Predictions of a model fitted to DFT for known or invented materials.

When trigonal SnNp2Br6 (P3, #143) is calculated with ML-DFT (r2SCAN), the G is 8 GPa.

When a neutral vacant titanium site (Va_Ti) in monoclinic YBi3Ti3O12 (Pc, #7) (Ti-rich) is calculated with ML-DFT (r2SCAN), the E_form is 12.9 eV.